Estimated by a model fitted to DFT

The rhenium–vacancy pair moving on the gallium sublattice in β-Ga$_2$O$_3$ (q = -3) was studied in ML-DFT-r2SCAN, where its migration barrier equals 2.7 eV.